Surrogate-model predictions

Calculations on AlGaAs2(100) [P-4m2] [zincblende (110)] deposited on LiBr(110) [Fm-3m] with ML-predicted r²SCAN+rVV10 yield a work per unit area to separate the interface into two free surfaces of 0.8 J m⁻².

Calculations on Nb5Si3(101) [I4/mcm] deposited on Nb5Te4(100) [I4/m] with ML-predicted r²SCAN+rVV10 yield a work per unit area to separate the interface into two free surfaces of 1.72 J m⁻².

With ML-predicted r²SCAN+rVV10, we obtain for Pnma FeB(001) on P4/mmm TaRu(101) a work per unit area to separate the interface into two free surfaces of 4.23 J m⁻².

Calculations on Al(100) [Fm-3m] deposited on SiGe(110) [F-43m] with ML-predicted r²SCAN+rVV10 (remark: this method failed a lab check: work of separation) yield a work per unit area to separate the interface into two free surfaces of 1.99 J m⁻².

Calculations on Pm(0001) [P6_3/mmc] deposited on Ta2GaC(0001) [P6_3/mmc] with ML-predicted r²SCAN+rVV10 yield a work per unit area to separate the interface into two free surfaces of 3.44 J m⁻².

Calculations on Hf(0001) on Zr-ended SrZrO3(101) (orthorhombic perovskite structure) with ML-predicted r²SCAN+rVV10 (remark: this method failed a lab check: a work of adhesion's change between two substrates) yield a reversible work per unit area to separate the interface into two free surfaces of 2.03 J m⁻².

With ML-predicted r²SCAN+rVV10, we obtain for Co2Si(100) [Pnma] deposited on Ta(100) [Im-3m] a work per unit area to separate the interface into two free surfaces of 6.05 J m⁻².

Calculations on CuPd(110) on CeO2(110) (fluorite structure) with ML-predicted r²SCAN+rVV10 (remark: this method failed a lab check: a work of adhesion's change between two substrates) yield a reversible work per unit area to separate the interface into two free surfaces of 1.55 J m⁻².

With ML-predicted r²SCAN+rVV10, we obtain for Mo3Si(100) [Pm-3n] deposited on V(110) [Im-3m] a work per unit area to separate the interface into two free surfaces of 5.21 J m⁻².

With ML-predicted r²SCAN+rVV10, we obtain for TiB2(10-11) [P6/mmm] deposited on Hf(10-10) [P6_3/mmc] a work per unit area to separate the interface into two free surfaces of 4.31 J m⁻².

Calculations on NbGa3(001) [I4/mmm] deposited on Nb5N6(10-10) [P6_3/mcm] with ML-predicted r²SCAN+rVV10 yield a work per unit area to separate the interface into two free surfaces of 3.38 J m⁻².

With ML-predicted r²SCAN+rVV10, we obtain for PrMg2(110) [Fd-3m] deposited on BaPbO3(100) [Imma] (remark: this method failed a lab check: work of separation) a work per unit area to separate the interface into two free surfaces of 4.26 J m⁻².

With ML-predicted r²SCAN+rVV10, we obtain for Pm-3m Ba3SnO(100) on Ibam Ti6Ge5(010) a work per unit area to separate the interface into two free surfaces of 1.73 J m⁻².

With ML-predicted r²SCAN+rVV10, we obtain for Cmc21 Ag2GeS3(100) on F-43m ZnSe(110) a work per unit area to separate the interface into two free surfaces of 0.29 J m⁻².

Calculations on MoSi2(001) [I4/mmm] deposited on Cr3Si(100) [Pm-3n] with ML-predicted r²SCAN+rVV10 yield a work per unit area to separate the interface into two free surfaces of 4.28 J m⁻².

With ML-predicted r²SCAN+rVV10, we obtain for GaN(111)A [F-43m] deposited on 6H SiC(0001)A a work per unit area to separate the interface into two free surfaces of 3.9 J m⁻².